These calculated values have been blurred a little, so none is exact

approximate r²SCAN run on bixbyite diindium trioxide, W interstitial migration, q = +6 (remark: r2SCAN's barrier changed by -1.14 eV from the smaller supercell to the larger, so it may not be converged in the cell's size; In r2SCAN a form with the displaced host atom further from the guest, or the host further rearranged, lies up to 1.2 eV below the lowest compact form) finished: migration barrier (in all three dimensions) = 2.24 eV
approximate HSE run on bixbyite yttrium sesquioxide, Ru interstitial migration, q = +2 (remark: At the highest saddle the closed shell isn't the lowest electronic state; If the spin changes on the way, to 2 unpaired electrons, the barrier in r2SCAN could be as low as 3.00 eV; If the spin changes on the way, to 2 unpaired electrons, the barrier in HSE06 could be as low as 3.08 eV; If the spin changes on the way, to 4 unpaired electrons, the barrier in r2SCAN in the smaller cell could be as low as 3.35 eV) finished: migration barrier (in all three dimensions) = 3.91 eV
approximate r²SCAN run on zircon-type ZrSiO4, Mn interstitial migration, q = 0, unpaired electrons: 3 finished: migration barrier (along [0 0 1]) = 0.02 eV
approximate r²SCAN run on diamond-cubic germanium, vacancy-assisted diffusion of substitutional P on Ge sites, q = -1 (remark: At the lowest form or the saddle a carrier is only weakly bound, and spreads over much of the supercell) finished: migration barrier (in all three dimensions) = 0.95 eV
approximate r²SCAN run on rhombohedral lanthanum aluminium oxide, P interstitial migration, q = -1 (remark: r2SCAN's barrier changed by -0.32 eV from the smaller supercell to the larger, so it may not be converged in the cell's size) finished: migration barrier (in all three dimensions) = 1.46 eV
approximate r²SCAN run on bixbyite scandium sesquioxide, C interstitial migration, q = -2 finished: migration barrier (in all three dimensions) = 2.05 eV
approximate r²SCAN run on fluorite-type calcium difluoride, Pt interstitial migration, q = +2 finished: migration barrier (in all three dimensions) = 2 eV
approximate r²SCAN run on NiSi (space group Pnma), Zn migration by the vacancy mechanism, orthorhombic, on Ni's site, paired with a vacancy of Ni finished: migration barrier (along [0 1 0]) = 2.3 eV
approximate r²SCAN run on TiO2 (space group P42/mnm), Cu migration by the interstitial mechanism, rutile, charge +2, unpaired electrons: 1 finished: migration barrier (along [0 0 1]) = 0.55 eV
approximate r²SCAN run on wurtzite beryllium monoxide, vanadium interstitial migration, q = +2, unpaired electrons: 3 finished: migration barrier (within the (0 0 1) plane) = 1.18 eV
approximate r²SCAN run on GaN (space group P63mc), La migration by the vacancy mechanism, wurtzite, on Ga's site, paired with a vacancy of Ga, charge -3 finished: migration barrier (within the (0 0 1) plane) = 2.66 eV
approximate r²SCAN run on HfO2 (space group P21/c), Mn migration by the interstitial mechanism, monoclinic, charge +3, unpaired electrons: 4 finished: migration barrier (within the (1 0 0) plane) = 2.73 eV